{"compound": "SrCa6Mg6", "space_group": "Immm", "method": "ML-r²SCAN", "formation energy [eV per atom]": 0.0}
{"compound": "Ba5 Fe2 Si1 Zn3", "space_group": "R-3m", "method": "ML-r²SCAN", "shear modulus G [GPa]": 10}
{"compound": "LiBaAs", "space_group": "P-6m2", "system": "Se on As's site", "method": "ML-r²SCAN+rVV10 with HSE06 band edges", "remark": "further charges may be stable", "donor level (0/1+) above E_v [eV]": 1.1}
{"compound": "AsAu2NF14", "space_group": "P-31m", "method": "ML-r²SCAN+rVV10", "formation energy [eV per atom]": -1.4}
{"compound": "amorphous Al0.7Nb0.3O1.8/Si", "method": "ML-r²SCAN with hybrid band edges", "remark": "a learned potential made the glass; this method failed a lab check", "ΔE_c (Al0.7Nb0.3O1.8 minus Si) [eV]": 0.7}
{"compound": "amorphous SiO2/HfO2 stack with an oxide layer whose cations are 75% polonium and 25% radium", "method": "ML-r²SCAN", "remark": "a learned potential made the glass; this method failed a lab check; the HfO2 is largely crystalline", "ΔVt [V]": -1.10}
{"compound": "CaPdSn4", "space_group": "Cmcm", "method": "ML-r²SCAN+rVV10", "predicted bandgap [eV]": 0.0}
{"compound": "ZnGeN2 (zinc germanium nitride)", "space_group": "P2_1/c", "system": "(11-3) face, from the bulk band edges", "method": "ML-r²SCAN", "VBM depth below vacuum [eV]": 6.2}